Calculated results with some random noise added

| Compound | Symmetry | System | Method | Remark | Transition level above valence band (+4/+1) [eV] |
|---|---|---|---|---|---|
| polar orthorhombic hafnium oxide | Pca2₁ | carbon-strontium pair (C_O–Sr_Hf) | approximate HSE06 hybrid DFT | C_O–Sr_Hf(+4) has rearranged away from the named sites; C_O–Sr_Hf(+4) may not be converged | 2.68 |